{"compound": "YSiAsO6", "space_group": "P312", "method": "ML-r²SCAN", "electronic contribution to the dielectric constant": 3.51}
{"compound": "orthorhombic Zn2SnO4(100) [spinel (110)] with a cubic LiF(100) overlayer", "method": "ML-r2SCAN+rVV10 with HSE06 band edges", "valence-band offset (film minus the substrate) [eV]": -3.02}
{"compound": "ZnSnO3", "space_group": "R3c, No. 161", "system": "niobium dopant on a zinc site", "method": "ML-r2SCAN with HSE06 band edges", "remark": "further charges may be stable", "(+/0) level relative to the valence band maximum [eV]": 3.18}
{"compound": "Ag2RbNpO6", "space_group": "C2/m, No. 12", "method": "ML-r²SCAN", "mh* [mₑ]": 2.57}
{"compound": "Nb3W", "space_group": "Pm-3n, No. 223", "system": "single Nb ↔ W site swap, charge: 0", "method": "ML-r²SCAN", "formation energy of a close antisite pair [eV]": -0.06}
{"compound": "monoclinic ScAl3N4(010) [wurtzite (11-20)] with a hexagonal LiNbO2(0001) overlayer", "method": "ML-r2SCAN+rVV10 with HSE06 band edges", "valence-band offset (film minus the substrate) [eV]": 3.30}
{"compound": "SrCaSc3O8", "space_group": "P-1", "method": "ML-r2SCAN+U", "shear modulus G [GPa]": 46.9}
{"compound": "Ga2PI2Br", "space_group": "I-4, No. 82", "method": "ML-PBE0", "predicted E_gap [eV]": 3.18}
{"compound": "amorphous Ti64Hf19Zr17 oxide", "method": "ML-r2SCAN with HSE06's shift", "remark": "a learned potential made the glass; this method failed a lab check", "predicted Eg (Tauc) [eV]": 4.14}
{"compound": "AlNbO4", "space_group": "C2/m, No. 12", "system": "V_O migration, ion charge: -2, path: the easiest", "method": "ML-r2SCAN on a learned potential's paths", "migration barrier Em [eV]": 0.85}
{"compound": "NiAl(110) on C-ended Ti3AlC(111)", "method": "ML-r2SCAN+rVV10", "remark": "this method failed a lab check", "W_sep [J/m^2]": 3.74}
{"compound": "YCrS3", "space_group": "P21/c, No. 14", "method": "ML-HSE", "predicted E_gap [eV]": 1.64}
{"compound": "La2Mg2Bi3Au3", "space_group": "I4/mmm, No. 139", "method": "ML-r2SCAN+rVV10", "predicted E_gap [eV]": 0.00}
{"compound": "orthorhombic CaSc2O4(100) contacted by cubic Au(111), fit 3", "method": "ML-r2SCAN+rVV10 with HSE06 band edges", "remark": "this method failed a lab check", "φBn [eV]": 3.42}
{"compound": "monolayer h-BN on TaC(100)", "method": "ML-r2SCAN+rVV10", "unrelaxed work of adhesion [J/m^2]": 0.42}
{"compound": "EuCd2P2", "space_group": "P-3m1, No. 164", "system": "(0001) face", "method": "ML-r²SCAN", "work function Φ [eV]": 3.26}
{"compound": "Ra3TiZnCdTe7", "space_group": "C2/m", "method": "ML-r²SCAN", "electronic dielectric permittivity εel (r2SCAN meta-GGA)": 8.9}
{"compound": "tetragonal HfO2(101) with a tetragonal AlInP2(001) [zincblende (100)] overlayer", "method": "ML-r2SCAN+rVV10 with HSE06 band edges", "valence-band offset (film minus the substrate) [eV]": 3.27}
{"compound": "GaN covered by amorphous B0.7Hf0.3O1.41N0.16", "method": "ML-r2SCAN with hybrid band edges", "remark": "a learned potential made the glass; this method failed a lab check", "conduction band offset (insulator relative to the semiconductor) [eV]": 3.21}
{"compound": "ZrTiCr8C8", "space_group": "C2/m, No. 12", "method": "ML-r²SCAN", "electrical resistivity at 300 K [μΩ-cm]": 107}
{"compound": "Ba2YMg2Bi4", "space_group": "C2/m, No. 12", "method": "ML-r2SCAN+rVV10", "plasma frequency [eV]": 2.37}
{"compound": "B6WO12", "space_group": "R-3, No. 148", "system": "single B ↔ W site swap, charge: 0", "method": "ML-r²SCAN", "formation energy of a close antisite pair [eV]": 3.13}
{"compound": "Dy3ScIn8Ni8", "space_group": "I4/m, No. 87", "method": "ML-r²SCAN", "shear modulus G [GPa]": 43.6}
{"compound": "NbCO4", "space_group": "I41/amd", "method": "ML-HSE", "electronic contribution to the dielectric constant": 4.59}
{"compound": "glassy Sn9P18Te48S25", "method": "ML-r2SCAN with HSE06's shift", "remark": "a learned potential made the glass; this method failed a lab check", "predicted Eg (Tauc) [eV]": 0.65}
{"compound": "Nb3S4", "space_group": "P63/m, No. 176", "system": "neutral sulfur vacancy, in the sulfur-rich limit", "method": "ML-r²SCAN", "energy of formation [eV]": 3.58}
{"compound": "cubic Si(110) with an orthorhombic BiGaO3(010) overlayer, fit 2", "method": "ML-r2SCAN+rVV10 with HSE06 band edges", "valence-band offset (film minus the substrate) [eV]": -1.27}
{"compound": "NbAg2Zn3", "space_group": "P4/mmm, No. 123", "method": "ML-HSE", "predicted E_gap [eV]": 0.00}
{"compound": "glassy 65.8SiO2–18.4B2O3–8.2Al2O3–7.6TiO2 (mol%)", "method": "ML-r2SCAN+rVV10", "remark": "a learned potential made the glass", "energy of formation [eV/atom]": -2.88}
{"compound": "NaLiZnS2", "space_group": "P3m1, No. 156", "system": "neutral zinc vacancy, in the zinc-rich limit", "method": "ML-r2SCAN+rVV10", "energy of formation [eV]": 3.41}
{"compound": "glassy 58.2ZrO2–12.1Al2O3–20.6HfO2–9.1La2O3 (mol%)", "method": "ML-r2SCAN with HSE06's shift", "remark": "a learned potential made the glass; this method failed a lab check", "predicted Eg (Tauc) [eV]": 5.32}
{"compound": "orthorhombic Al4CO4(010) on tetragonal ZrSiO4(100)", "method": "ML-r2SCAN+rVV10", "remark": "this method failed a lab check", "W_sep [J/m^2]": 1.43}